* Zr2Fe3 (space group Cc): ML-DFT-r2SCAN largest spin moment within a sphere 2.53 μB
* CaYO(BO$_{3}$) (space group Pnma): ML-r2SCAN and r2SCAN+rVV10 ionic permittivity 6.6
* Sr$_{4}$Be$_{2}$ZnSnAs$_{6}$ (space group P$\bar{1}$): ML-r2SCAN+rVV10 Debye temperature 296 K
* PtAu$_{3}$ (space group C2/m): ML-DFT-r2SCAN interband ε2 (2 eV) 15.4
* AsO2 (space group Pc): ML-r2SCAN+rVV10 shifted to the HSE06 gap birefringence at long wavelengths 0.088
* MgSnSe2 (space group P4/mmm): ML-r2SCAN+rVV10 elastic constant (C12) 42 GPa
* Al$_{2}$Co$_{10}$Sb$_{3}$H$_{5}$O$_{25}$ (space group P1): ML-DFT-r2SCAN predicted least direct gap slope with log volume 0.50 eV
* LuIO4 (space group P3121): ML-DFT-r2SCAN Debye temperature 299 K
* Fe$_{3}$SiSn (space group R$\bar{3}$m): ML-DFT-r2SCAN spin polarisation at Fermi level -23 %
* LaSb$_{2}$O$_{5}$ (space group C2/c): ML-r2SCAN+U and HSE06 electronic polarisability 16.7 Å³ per formula unit
* La$_{16}$Ga$_{8}$CoPt$_{7}$ (space group Cmmm): ML-DFT-r2SCAN vibrational free energy (1000 K) -541 meV/atom
* In$_{0.5}$Ga$_{0.5}$Sb/AlAs$_{0.125}$Sb$_{0.875}$, (001) orientation, at the in-plane lattice constant of InAs$_{0.6875}$Sb$_{0.3125}$: ML-HSE06 + spin-orbit coupling predicted second layer's gap 1.35 eV
* La3Ni7Au2 (space group R-3m): ML-DFT-r2SCAN permittivity at 633 nm (ε2) 23.6
* P63/mmc Na3P(10-10) on P63/mmc Na3As(10-10), fit 2: ML-r2SCAN+rVV10 with HSE06 band edges conduction offset (film less substrate) 0.27 eV
* scandium disilicide (space group I4$_{1}$/amd): ML-DFT-r2SCAN universal anisotropy index 0.49
* HfScZn$_{2}$In (space group Amm2): ML-DFT-r2SCAN interband ε2 (0.5 eV) 44.8